Estimates, from a fitted model

# ML-estimated bulk modulus B [gigapascals]; ML-estimated enthalpy of formation from the elements [eV atom⁻¹]; ML-estimated Young modulus [GPa]; ML-estimated shear modulus G [GPa]; ML-estimated thermal conductivity [W/(m K)]
HfNbCeTi: 76 -0.06 71 26.4 12.7
C2/m K3GaO3: 46.3 -1.91 47 17.6 1.99
YMn2B2C: 155 -0.51 260 104 11.7
TaGeP: 182 -0.63 260 109 14.6
SrCo12Pd4: 147 -0.06 170 64 31.4
AgGe2As3: 68 0.00 71 27.8 2.27
P4/nmm CeOSi: 97 -2.38 140 55 3.20
SmIrIn5: 82 -0.47 110 42.8 43.6
Nb2PbGa: 131 -0.13 140 53 12.1
K2Ca2NiSe2O2: 42.0 -1.89 57 21.5 1.78
Ag0.3Cu0.7CoCl2.06: 37.6 -0.77 35 13.0 1.20
Ni1.33Co0.67P: 191 -0.56 210 77 8.8
Im-3m In0.94Tl0.06: 40.6 -0.03 19 7.1 49.8
Sr(HO)2: 31.8 -2.01 48 19.6 8.1
I4_1/amd SnSiO4: 190 -2.51 250 95 16.5
Sr0.9Ba0.1NiO2: 95 -2.12 120 45.4 3.47
I4/mmm Rb2Y2Pb3O10: 106 -2.01 130 51 1.92
Nb0.981B1.92Sb0.08: 273 -0.70 490 201 65
Y6BiSe12: 65 -1.73 78 30.2 0.83
Na3La2Mn2GaSe10: 37.9 -1.32 44 17.6 0.79
V2Nb(AsO5)2: 48.8 -2.15 90 38.2 1.81
SmGaTeO6: 151 -2.34 180 68 5.5
AlCo3: 170 -0.25 170 64 45.9
Tl3HgSb3S7: 24.1 -0.33 31 12.4 0.58